formula & symmetry & system & theory & work function [eV] \\
\hline
MoMg3 & Pm-3m & (110) surface & ML-DFT-r2SCAN & 3.71 \\
Zn11InGa intermetallic & C2/m & (001) surface & ML-DFT-r2SCAN & 4.23 \\
Ba2YTl6Pd9 intermetallic & P321 & (10-10) surface & ML-DFT-r2SCAN & 3.41 \\
Re3Pd4 intermetallic & P63/m & (11-20) surface & ML-DFT-r2SCAN & 4.68 \\
AsS & Fm-3m & (100) surface & ML-r2SCAN+rVV10 & 4.63 \\
Tl5In2O2 (thallium indium oxide) & Imma & (101) surface & ML-r2SCAN+rVV10 & 3.71 \\
Ta2N & Pbcn & (010) surface & ML-DFT-r2SCAN & 3.86 \\
Mg3Ta3Au4 intermetallic & P4/mmm & (201) surface & ML-DFT-r2SCAN & 4.13 \\